Machine-learning estimates, not calculations

Substitutional N on the As sublattice next to S at an As site in CuAu-I ordered InGaAs2 (an ordered alloy) was studied in ML-HSE06, where its charge-neutral pair binding energy equals 0.01 eV.
Within surrogate r2SCAN, Cd_int in charge state 0 in zinc-blende InP is found to have a rate-limiting migration barrier of 0.84 eV.
An Al_W substitution next to calcium on the tungsten site in tungstenite (WS2) [P63/mmc] was studied in ML-predicted HSE06, where its binding energy (positive if they attract) (Al_W(-1) + Ca_W(-2) → Al_W–Ca_W(-3)) equals -0.12 eV.
Within estimated HSE06, C substituting for O and Si occupying one Ti site side by side in rutile (TiO2) (remark: shallow levels aren't counted) is found to have an energy of the +6/+4 transition above the valence band top of 1.98 eV.
Within estimated HSE06, Zn on La's site next to interstitial F in A-type La2O3 (remark: shallow levels aren't counted) is found to have a -1/-2 charge-state transition energy above the VBM of 1.27 eV.
Within ML-estimated HSE06, an In_Ce substitution next to La replacing a Ce atom in cubic CeO2 is found to have a binding energy (positive if they attract) (Fermi level at mid-gap) of 0.14 eV.
Within ML-estimated r2SCAN, the -1 state of Li_C + V_C complex in 3C-SiC is found to have an activation energy for migration of 4.78 eV.
Interstitial vanadium diffusion in diamond-cubic C (3+ charge state) was studied in estimated HSE06, where its migration barrier equals 2.57 eV.
The Ca_Y substitutional defect and a single Nb atom replacing Y on neighbouring sites in bixbyite Y2O3 was studied in ML-HSE06, where its fixed-charge binding energy for Ca_Y(-1) + Nb_Y(+1) → Ca_Y–Nb_Y(0) equals 0.42 eV.
Within estimated HSE06, I on Si's site next to N on Ge's site in SiGe, ordered as zinc blende (the real alloy is random) is found to have a defect-pair binding energy for I_Si(+1) + N_Ge(+1) → I_Si–N_Ge(+2) of 1.92 eV.
The nearest-neighbour configuration of the Sc-on-Al substitution and C substituting for Al in α-Al2O3 was studied in ML-predicted HSE06, where its energy released by the reaction C_Al(-1) + Sc_Al(0) → C_Al–Sc_Al(-1) equals 0.73 eV.
Within surrogate r2SCAN, Sr on In moving with a neighbouring V_In [-4] in In2O3 (bixbyite) is found to have a migration barrier of 2.27 eV.